Estimated by a model fitted to DFT

[surrogate r2SCAN+rVV10] bcc K(100) covered by cubic TbHg(100): W_sep = 0.8 J/m²
[surrogate r2SCAN+rVV10] rhombohedral Ca2PI(10-14) covered by tetragonal GeO2(100): W_sep = 1 J/m²
[surrogate r2SCAN+rVV10] cubic RuGe(100) covered by cubic LaP(100): W_sep = 1.8 J/m²
[surrogate r2SCAN+rVV10] tetragonal TaTe4(100) covered by hexagonal VB2(10-12): W_sep = 1.7 J/m²
[surrogate r2SCAN+rVV10] rhombohedral Bi2Te2S(0001) covered by α-Al(111) (remark: this method failed a lab check: work of separation): W_sep = 0.4 J/m²
[surrogate r2SCAN+rVV10] P63/mmc Lu(10-11) on P-62m Pd2Si(0001): W_sep = 3.9 J/m²
[surrogate r2SCAN+rVV10] cubic Laves phase YNi2(111) covered by cubic Cu3Au(111): W_sep = 3.6 J/m²
[surrogate r2SCAN+rVV10] TiO2(100) [P42/mnm] covered by β-Mo2N(001) (remark: this method failed a lab check: work of separation): W_sep = 1.8 J/m²